Formula  Symmetry  System  Method  Remark  Result
cubic GeTe(111)/rhombohedral MgB9N(10-11) interface, coincidence cell 2  -  -  ML-r2SCAN+rVV10 with HSE06 band edges  -  valence offset (film less substrate) 1.03 eV
bilayer SnI4O12  -  -  ML-r2SCAN+rVV10  this method failed a lab check  work of separation 0.732 J/m²
F-43m ScPdSb(110) on Immm Na2PtO2(001)  -  -  ML-r2SCAN+rVV10  this method failed a lab check  work of separation 0.83 J/m²
rhombohedral MgAl2Se4(0001)/orthorhombic Sb2S3(100) interface  -  -  ML-r2SCAN+rVV10 with HSE06 band edges  -  valence offset (film less substrate) 0.27 eV
Cu2CdSiSe4  Pmn21  Si vacancy  ML-DFT-HSE06  further charges may be stable  transition level above valence band (0/-1) 0.78 eV
glassy ZnO-doped Al2O3 (7.7 mol% ZnO)  -  -  ML-r2SCAN with HSE06's shift  a learned potential made the glass; this method failed a lab check  estimated Tauc gap 5.25 eV
Ir2CrLa  No. 123  -  ML-DFT-r2SCAN  -  plasma frequency 3.94 eV
glassy Ge42As33Se25  -  -  ML-r2SCAN+rVV10  a learned potential made the glass  Young's modulus 39.8 GPa
glassy ZnO-TiO2-GeO2-ZrO2 (23 mol% TiO2, 18 mol% GeO2 and 10 mol% ZrO2, balance ZnO)  -  -  ML-r2SCAN+rVV10  a learned potential made the glass  formation energy -2.33 eV/atom
(211) Ni4NbAs2 surface  No. 136  -  ML-DFT-r2SCAN  -  work function 4.66 eV
WYN3  No. 15  substitutional Zr on the Y site  ML-r2SCAN with HSE06 band edges  further charges may be stable  transition level above valence band (0/-1) 3.28 eV
NiBa2  No. 186  -  ML-r2SCAN+rVV10  -  shear modulus 4.64 GPa
Nb3TlO8  No. 59  -  ML-DFT-r2SCAN  -  formation energy -2.67 eV/atom
C2H7Cl2BaNO2  No. 15  -  ML-DFT-HSE06  -  estimated band gap 6.68 eV
cubic Mg3P2(110)/rhombohedral InF3(01-12) interface  -  -  ML-r2SCAN+rVV10 with HSE06 band edges  -  valence offset (film less substrate) 5.25 eV
FeGeO3  No. 2  -  ML-r2SCAN+U and HSE06  -  electronic permittivity 3.62
PtPb  P63/mmc  (10-11) surface  ML-DFT-r2SCAN  -  surface energy 0.85 J/m2
(10-14) HgSc3B5 surface  No. 166  -  ML-DFT-r2SCAN  -  surface energy 1.89 J/m2
(101) TlPd3 surface  No. 139  -  an ML model of the study of adsorption in HSE06+D4 (starting from r2SCAN's structures)  -  adsorption energy of H by HSE06+D4 -0.72 eV
Bi8O8Te3Se  P-1  -  ML-DFT-HSE06  -  estimated band gap 1.13 eV
Fm-3m LiI(100) on Pnnm RuAs2(101)  -  -  ML-r2SCAN+rVV10 with HSE06 band edges  -  valence offset (film less substrate) -1.81 eV
Ba5Se4S  No. 71  substitutional Bi on the Ba site  an ML model of the study of a defect (r2SCAN+rVV10, against HSE06's band edges)  further charges may be stable  defect's formation energy in mid-gap, under the growth that favours it 0.72 eV
Al2Nb3Zr  No. 42  -  ML-DFT-r2SCAN  -  shear modulus 80 GPa
(102) IrRhZr2GeTe surface  No. 25  -  ML-DFT-r2SCAN  -  surface energy 1.69 J/m2